These calculated values have been blurred a little, so none is exact

At the approximate r2SCAN level, interstitial chromium diffusion in GaAs (F-43m) (zinc-blende, charge +1, unpaired electrons: 5) shows a migration energy (in all three dimensions) of 0.3 eV. At the approximate r2SCAN level, interstitial sulfur diffusion in Al2O3 (R-3c) (corundum, charge +2) shows a migration enthalpy (in all three dimensions) of 2.19 eV.